Output of a DFT surrogate.

ML-r2SCAN+rVV10 with HSE06 band edges run on P42/mnm CrO2(110) on Pm-3m PbTiO3(100) (remark: this method failed a lab check) finished: Schottky barrier to the conduction band = 1.88 eV
ML-r2SCAN+rVV10 run on Rb₂SeHI (space group R3m) finished: estimated electronic band gap = 3.61 eV
ML-HSE06 run on Cs4Th2Hg3S15 (space group P-421m) finished: estimated electronic band gap = 2.67 eV
ML-r2SCAN and r2SCAN+rVV10 run on BeBSeS (space group Pmn21) finished: static dielectric constant κ = 7.7
ML-r²SCAN run on Zn (space group Fm-3m), dilute Te solute finished: heat of solution with respect to the pure elemental solute = 1.21 eV
ML-r2SCAN+rVV10 run on CaBiScSe4 (space group P2/m) (remark: without LO-TO splitting) finished: highest-frequency Γ mode without LO–TO splitting = 258 cm^-1
an ML model of a dielectric-dependent hybrid + spin-orbit coupling run on interface of β-Al₀.₅In₀.₂₅Ga₁.₂₅O₃ with β-(Al₀.₆₂₅Ga₀.₃₇₅)₂O₃ on a (010) β-Al₀.₇₅Ga₁.₂₅O₃ substrate (remark: this method failed a lab check) finished: CBO (β-Al₁.₂₅Ga₀.₇₅O₃ − β-Al₀.₅In₀.₂₅Ga₁.₂₅O₃) = 1.17 eV
ML-HSE06 + spin-orbit coupling run on ZnTe/Zn0.3125Cd0.6875Se on GaAs(001) (remark: this method failed a lab check) finished: CBO (Zn₀.₃₁₂₅Cd₀.₆₈₇₅Se − ZnTe) = -1.14 eV
ML-r2SCAN+rVV10 with HSE06 band edges run on SrH₂ (100) on WSe₂ (0001) finished: VBO (SrH₂ − WSe₂) = -0.76 eV
ML-r2SCAN and r2SCAN+rVV10 run on SbCO₃ (space group Cc) finished: high-frequency dielectric constant = 3.93
ML-HSE06 + spin-orbit coupling run on interface of SiGe (Ge fraction 0.75) with SiGe (Ge fraction 0.625) on a (110) GaAs substrate (remark: this method failed a lab check) finished: VBO (Si₀.₂₅Ge₀.₇₅ − Si₀.₃₇₅Ge₀.₆₂₅) = 0.08 eV
ML-HSE06 + spin-orbit coupling run on interface of GeSn (Sn fraction 0.125) with SiGe (Ge fraction 0.84375) on a (110) Si substrate (remark: this method failed a lab check) finished: CBO (Si₀.₁₅₆₂₅Ge₀.₈₄₃₇₅ − Ge₀.₈₇₅Sn₀.₁₂₅) = 0.24 eV
ML-r2SCAN+rVV10 run on CuBa₂P (space group P1) finished: isotopically pure average lattice thermal conductivity at room temperature (r2SCAN, BTE) = 1.29 W m-1 K-1
ML-r²SCAN run on Ho₃Mg₁₁ZnB₂Ir₅ (space group P4/mbm), neutral missing B atom (VB), B-rich finished: formation energy = 1.18 eV
ML-r2SCAN+D4 run on BiYOS₂ (0 1 0) (space group Pmn2₁) finished: ionisation energy = 5.62 eV
ML-HSEsol run on Ga₂Hg₃K₂S₂Se₆ (space group P1̄) finished: high-frequency dielectric constant = 5.66
ML-r2SCAN+rVV10 with HSE06 band edges run on Cu₃Al (001) on top of AgInTe₂ (110) (remark: this method failed a lab check) finished: Schottky barrier to the conduction band = 0.04 eV
ML-r2SCAN with HSE06 band edges run on AlInMgO₄ (space group Cmcm), Mg on the In site (MgIn) (remark: further charges may be stable) finished: charge-state transition level (0/-) referenced to the VBM = 1.53 eV
ML-r2SCAN with HSE06 band edges run on GeO₂ (space group P4₂/mnm), substitutional Sb on the Ge site (SbGe), under the most favorable growth conditions for the defect (remark: further charges may be stable) finished: formation energy (EF = Eg/2) = -0.24 eV
ML-r²SCAN run on Dy3Sc2In3O12 (space group I41/acd) finished: shear modulus = 63 GPa
ML-r2SCAN+rVV10 with HSE06 band edges run on WSi₂ (110)–1L-MoS₂ interface (remark: this method failed a lab check) finished: Schottky barrier to the conduction band = 0.50 eV
ML-r2SCAN with HSE06 band edges run on Pt3Sn on α-Ga2O3(0001) (remark: this method failed a lab check) finished: Schottky barrier to the conduction band = 1.47 eV
ML-r²SCAN run on amorphous HfO₂/largely disordered Nb₃La interface, with 4.5 interfacial O atoms per nm² (remark: a learned potential made the glass; this method failed a lab check) finished: EWF = 3.44 eV
ML-r²SCAN run on BaSi on top of AlGaN₂ (101̄0) finished: interface energy = 1.03 J/m^2
ML-HSE06 + spin-orbit coupling run on interface of AlN with InAlN (In fraction 0.25) on a (101̄0) Al₀.₅Ga₀.₅N substrate (remark: this method failed a lab check) finished: VBO (AlN − In₀.₂₅Al₀.₇₅N) = -0.59 eV
ML-PBEsol run on Ca6Zr21C26 (space group Fm-3m) finished: bulk elastic modulus = 176 GPa
ML-r²SCAN run on GeSi2O6 (space group P43212), (103) surface finished: surface energy γ = 1.55 J/m^2
ML-r2SCAN0 run on CaHfTa3AlO12 (space group P-1) finished: estimated electronic band gap = 6.69 eV
ML-r²SCAN run on Sn₉ScLa₂O₉ (space group P6̄m2) finished: electron-phonon resistivity at 300 K = 32.1 μΩ·cm
ML-r²SCAN run on Ag₇Cu₃Ti₆Yb₂ (0 0 1) (space group I4̄2m) finished: WF = 3.63 eV
ML-r²SCAN run on C15H17N3O3S (space group P-1), (112) surface finished: ionisation energy = 5.47 eV
an ML model of a dielectric-dependent hybrid + spin-orbit coupling run on β-Ga2O3/β-Al0.25Ga1.75O3 on β-Al0.5In0.25Ga1.25O3(010) (remark: this method failed a lab check) finished: CBO (β-Al₀.₂₅Ga₁.₇₅O₃ − β-Ga₂O₃) = 0.23 eV